Estimates for ideal, clean interfaces

C2/m niobium diantimonide (10-1)/P42/mnm tin dioxide (101) stack | ML-estimated r2SCAN+rVV10 (remark: this method failed a lab check: work of separation) | work of separation 1.3 J/m²
Fm-3m mercuric fluoride (111)/P-3m1 CaMg2Sb2(0001) stack | ML-estimated r2SCAN+rVV10 | work of separation 2 J/m²
I4/mcm pentamolybdenum trisilicide (110)/P63/mmc samarium(0001) stack | ML-estimated r2SCAN+rVV10 | work of separation 3.3 J/m²
Imm2 Cu2SnTe3(121) on Fd-3m SrPd2(111) | ML-estimated r2SCAN+rVV10 | work of separation 2.1 J/m²
P-4m2 AlInAs2(100) [zincblende (110)]/P42/nmc zirconia(100) stack | ML-estimated r2SCAN+rVV10 | work of separation 1 J/m²
Pnma IrGe(001)/R-3 La4Ti3O12(01-12) stack | ML-estimated r2SCAN+rVV10 (remark: this method failed a lab check: work of separation) | work of separation 1.2 J/m²
R-3m arsenic(0001)/Pm-3m NdHg(110) stack | ML-estimated r2SCAN+rVV10 | work of separation 1.3 J/m²
I41md niobium arsenide (103)/P63/mmc Zr2InN(10-10) stack | ML-estimated r2SCAN+rVV10 | work of separation 1.8 J/m²